{"compound": "Fd-3m C(111) on P-1 In4Sn3O12(001)", "method": "ML-r2SCAN+rVV10", "remark": "this method failed a lab check", "work of separation (WoS) [J/m2]": 2.7}
{"compound": "P2/c InTaO4(110) on Pnma MoO3(100)", "method": "ML-r2SCAN+rVV10", "remark": "this method failed a lab check", "work of separation (WoS) [J/m2]": 0.3}
{"compound": "P6/mmm YCu5(0001) on Fm-3m PbTe(111)", "method": "ML-r2SCAN+rVV10", "remark": "this method failed a lab check", "work of separation (WoS) [J/m2]": 1.4}
{"compound": "AlInP2(001) [zincblende (100)]/hexagonal MoTe2(0001) stack, fit 2", "method": "ML-r2SCAN+rVV10", "remark": "this method failed a lab check", "work of separation (WoS) [J/m2]": 0.4}
{"compound": "Ag(111)/Ti3InN(110) stack", "method": "ML-r2SCAN+rVV10", "remark": "this method failed a lab check", "work of separation (WoS) [J/m2]": 2.8}
{"compound": "TiRu(100)/Cu3TaS4(110) stack, fit 2", "method": "ML-r2SCAN+rVV10", "remark": "this method failed a lab check", "work of separation (WoS) [J/m2]": 2.7}
{"compound": "LaMg(111)/Ta3N5(001) stack", "method": "ML-r2SCAN+rVV10", "remark": "this method failed a lab check", "work of separation (WoS) [J/m2]": 3.2}
{"compound": "Rh2P(111)/SnO2(110) stack", "method": "ML-r2SCAN+rVV10", "remark": "this method failed a lab check", "work of separation (WoS) [J/m2]": 1.4}
{"compound": "ThO2(110)/rhombohedral Al2O3(11-23) stack", "method": "ML-r2SCAN+rVV10", "remark": "this method failed a lab check", "work of separation (WoS) [J/m2]": 2.4}
{"compound": "YB12(110)/NbAs(001) stack, fit 3", "method": "ML-r2SCAN+rVV10", "remark": "this method failed a lab check", "work of separation (WoS) [J/m2]": 4.6}
{"compound": "PbS(100)/BaTiF6(11-20) stack", "method": "ML-r2SCAN+rVV10", "remark": "this method failed a lab check", "work of separation (WoS) [J/m2]": 0.2}
{"compound": "Al(100)/Ca2SnO4(101) stack", "method": "ML-r2SCAN+rVV10", "remark": "this method failed a lab check", "work of separation (WoS) [J/m2]": 1.4}
{"compound": "Hf5Te4(110)/LiZnP(110) stack", "method": "ML-r2SCAN+rVV10", "remark": "this method failed a lab check", "work of separation (WoS) [J/m2]": 0.7}
{"compound": "F-43m BeTe(110) on P4/nmm PrSF(001)", "method": "ML-r2SCAN+rVV10", "remark": "this method failed a lab check", "work of separation (WoS) [J/m2]": 0.4}
{"compound": "Pm(0001)/RbGeI3(100) stack, fit 3", "method": "ML-r2SCAN+rVV10", "remark": "this method failed a lab check", "work of separation (WoS) [J/m2]": 1.9}
{"compound": "Rb2Se(111)/RbLaO2(10-14) stack", "method": "ML-r2SCAN+rVV10", "remark": "this method failed a lab check", "work of separation (WoS) [J/m2]": 0.3}